Estimated by a model fitted to DFT

Ta migration by the interstitial mechanism in Si3N4 (P63/m) (β-phase, charge 0) was studied in surrogate DFT-r2SCAN, where its migration barrier equals 0.62 eV.
Within ML-predicted DFT-HSE06, interstitial tantalum (Ta_i) diffusion in zinc blende ZnSe (singly positive) is found to have a migration barrier of 1.2 eV.